Within ML-r²SCAN+rVV10 with HSE06 band edges, the PtAs2(100) (Pa-3)/Ba2ZnSb2(010) (Ibam) interface is found to have a valence band discontinuity ΔEv (positive if higher in PtAs2) of -0.20 eV.
Within ML-r²SCAN+rVV10 with HSE06 band edges, the Sr4P2O(001) (I4/mmm)/CuAlS2(110) (I-42d) interface is found to have a valence band discontinuity ΔEv (positive if higher in Sr4P2O) of 0.79 eV.
Within ML-r²SCAN+rVV10 with HSE06 band edges, P42/mnm SnO2(100) on P-3m1 BaMg2Sb2(0001) is found to have a valence band discontinuity ΔEv (positive if higher in SnO2) of -3.25 eV.
the Ga7Te10(01-12) (R32)/Sb2Te3(0001) (R-3m) interface was studied in ML-r²SCAN+rVV10 with HSE06 band edges, where its valence band discontinuity ΔEv (positive if higher in Ga7Te10) equals -0.22 eV.
the LaSeF(10-14) (P63/mmc)/GaSe(0001) (P-6m2) interface was studied in ML-r²SCAN+rVV10 with HSE06 band edges, where its valence band discontinuity ΔEv (positive if higher in LaSeF) equals 0.32 eV.
Within ML-r²SCAN+rVV10 with HSE06 band edges, the Fe2O3(01-12) (R-3c)/YTaO4(001) (P2/c) interface is found to have a valence band discontinuity ΔEv (positive if higher in Fe2O3) of 1.14 eV.
Within ML-r²SCAN+rVV10 with HSE06 band edges, the Ca3BiN(100) (Pm-3m)/MoTe2(0001) (P63/mmc) interface is found to have a valence band discontinuity ΔEv (positive if higher in Ca3BiN) of 1.31 eV.
Within ML-r²SCAN+rVV10 with HSE06 band edges, the RbH(100) (Fm-3m)/KCl(100) (Fm-3m) interface, fit 2 is found to have a valence band discontinuity ΔEv (positive if higher in RbH) of 2.67 eV.
Within ML-r²SCAN+rVV10 with HSE06 band edges, Cmc21 Si2N2O(010) on Fm-3m SrSe(100) is found to have a valence band discontinuity ΔEv (positive if higher in Si2N2O) of -1.26 eV.
Within ML-r²SCAN+rVV10 with HSE06 band edges, Ibam Ba2ZnBi2(010) on P21/c Ba2Bi2O5(10-1) is found to have a valence band discontinuity ΔEv (positive if higher in Ba2ZnBi2) of 2.86 eV.
Within ML-r²SCAN+rVV10 with HSE06 band edges, the HgF2(111) (Fm-3m)/BaF2(111) (Fm-3m) interface, fit 2 is found to have a valence band discontinuity ΔEv (positive if higher in HgF2) of 0.95 eV.
Within ML-r²SCAN+rVV10 with HSE06 band edges, the Ba4As2O(001) (I4/mmm)/MoS2(0001) (R3m) interface is found to have a valence band discontinuity ΔEv (positive if higher in Ba4As2O) of 0.85 eV.
the CuGaS2(110) (I-42d)/ZnSiO3(100) (C2/c) interface was studied in ML-r²SCAN+rVV10 with HSE06 band edges, where its valence band discontinuity ΔEv (positive if higher in CuGaS2) equals 2.56 eV.
Within ML-r²SCAN+rVV10 with HSE06 band edges, the GeTe(11-20) (R3m)/PdF4(110) (Fdd2) interface is found to have a valence band discontinuity ΔEv (positive if higher in GeTe) of 2.11 eV.
the K2PdCl6(100) (Fm-3m)/Ag2SiS3(001) (P21/c) interface was studied in ML-r²SCAN+rVV10 with HSE06 band edges, where its valence band discontinuity ΔEv (positive if higher in K2PdCl6) equals -1.32 eV.
Fm-3m BaS(100) on P21/c As2Se3(010), fit 2 was studied in ML-r²SCAN+rVV10 with HSE06 band edges, where its valence band discontinuity ΔEv (positive if higher in BaS) equals 0.12 eV.
the Sc2O3(100) (Ia-3)/MgS(100) (Fm-3m) interface was studied in ML-r²SCAN+rVV10 with HSE06 band edges, where its valence band discontinuity ΔEv (positive if higher in Sc2O3) equals -1.69 eV.
the YF3(111) (Pnma)/GeO2(10-10) (P3121) interface, fit 4 was studied in ML-r²SCAN+rVV10 with HSE06 band edges, where its valence band discontinuity ΔEv (positive if higher in YF3) equals -1.58 eV.
Within ML-r²SCAN+rVV10 with HSE06 band edges, the Sb2Se3(100) (Pnma)/AcGaAs2(100) (P-4m2) [zincblende (110)] interface is found to have a valence band discontinuity ΔEv (positive if higher in Sb2Se3) of -0.97 eV.
the ZrGeO4(001) (I41/a)/CaSe(100) (Fm-3m) interface was studied in ML-r²SCAN+rVV10 with HSE06 band edges, where its valence band discontinuity ΔEv (positive if higher in ZrGeO4) equals -3.40 eV.
the ZnS(100) (F-43m)/Cu3NbS4(110) (P-43m) interface was studied in ML-r²SCAN+rVV10 with HSE06 band edges, where its valence band discontinuity ΔEv (positive if higher in ZnS) equals -0.18 eV.
F-43m AlSb(110) on Pnma Sb2S3(100) was studied in ML-r²SCAN+rVV10 with HSE06 band edges, where its valence band discontinuity ΔEv (positive if higher in AlSb) equals 1.06 eV.
the MgO(100) (Fm-3m)/MgTe(10-10) (P63mc) interface was studied in ML-r²SCAN+rVV10 with HSE06 band edges, where its valence band discontinuity ΔEv (positive if higher in MgO) equals -1.89 eV.
Within ML-r²SCAN+rVV10 with HSE06 band edges, the As2Se3(010) (P21/c)/MgTi2O5(001) (Cmcm) interface is found to have a valence band discontinuity ΔEv (positive if higher in As2Se3) of 1.17 eV.
the AgIn5Se8(001) (P-42m)/XeIF7(112) (I4/m) interface was studied in ML-r²SCAN+rVV10 with HSE06 band edges, where its valence band discontinuity ΔEv (positive if higher in AgIn5Se8) equals 3.62 eV.
Within ML-r²SCAN+rVV10 with HSE06 band edges, the Rb2SnCl6(110) (Fm-3m)/RbTmO2(10-14) (R-3m) interface (remark: 4f levels left out) is found to have a valence band discontinuity ΔEv (positive if higher in Rb2SnCl6) of -2.73 eV.
Within ML-r²SCAN+rVV10 with HSE06 band edges, the AlAs(110) (F-43m)/AlAsO4(01-12) (P3121) interface is found to have a valence band discontinuity ΔEv (positive if higher in AlAs) of 3.52 eV.
the CdGeAs2(100) (I-42d)/KCl(100) (Fm-3m) interface was studied in ML-r²SCAN+rVV10 with HSE06 band edges, where its valence band discontinuity ΔEv (positive if higher in CdGeAs2) equals 3.14 eV.
the RbLaO2(0001) (R-3m)/BaSnO3(110) (Pm-3m) interface was studied in ML-r²SCAN+rVV10 with HSE06 band edges, where its valence band discontinuity ΔEv (positive if higher in RbLaO2) equals 2.41 eV.
Within ML-r²SCAN+rVV10 with HSE06 band edges, the BeF2(10-10) (P3121)/TiS3(001) (P21/m) interface is found to have a valence band discontinuity ΔEv (positive if higher in BeF2) of -5.88 eV.
C2/c Ta2O5(100) on I-42d CuBS2(110) was studied in ML-r²SCAN+rVV10 with HSE06 band edges, where its valence band discontinuity ΔEv (positive if higher in Ta2O5) equals -2.96 eV.
the NaYS2(10-14) (R-3m)/C(110) (Fd-3m) interface, fit 3 was studied in ML-r²SCAN+rVV10 with HSE06 band edges, where its valence band discontinuity ΔEv (positive if higher in NaYS2) equals -0.37 eV.